Machine-learning estimates for known or invented materials (not first-principles results).

When Ti_O in MgGe2O5 [#15] is calculated with ML-r2SCAN with HSE06 band edges (remark: further charges may be stable), the donor ionization energy (+/0) is 0.8 eV.
When Sb_Se in BiRhSe [#198] is calculated with ML-DD-RSH-CAM (remark: further charges may be stable), the donor ionization energy (+/0) is 0.5 eV.
When Ir_O in niobium(V) oxynitride [#14] is calculated with ML-r2SCAN with HSE06 band edges (remark: further charges may be stable), the donor ionization energy (+/0) is 0.9 eV.
We ran ML-HSE06 on Te_In in InGaTe3 [#36] (remark: further charges may be stable) and found that its donor ionization energy (+/0) is 0.7 eV.